# A fitted model's guesses for real and hypothetical materials (not calculations)

With ML-DFT-r2SCAN, we obtain for chromium germanide (Cr5Ge) in I4/mmm, No. 139 an interband imaginary permittivity ε″ at 3 eV of 22.3.
With ML-DFT-r2SCAN, we obtain for intermetallic Tm4CoAu3 in Pm, No. 6 an interband imaginary permittivity ε″ at 3 eV of 9.0.
Calculations on calcium magnesium nickel germanide (CaMgNi2Ge2) in P-3m1, No. 164 with ML-DFT-r2SCAN yield an interband imaginary permittivity ε″ at 3 eV of 7.28.
With ML-DFT-r2SCAN, we obtain for titanium ruthenium phosphide (TiRu4P3) in Pmmm, No. 47 an interband imaginary permittivity ε″ at 3 eV of 20.5.